Rough figures, taken from calculations and perturbed at random

Formula, Case, Method, Result
ferroelectric orthorhombic HfO2, oxygen interstitial adjacent to a titanium atom occupying a hafnium lattice site, approximate HSE06, (0/-2) level's depth below the conduction band minimum 3.45 eV
4H-SiC, boron atom occupying a carbon lattice site adjacent to a boron atom occupying a carbon lattice site, approximate HSE06, (+1/0) level relative to the valence band maximum -0.02 eV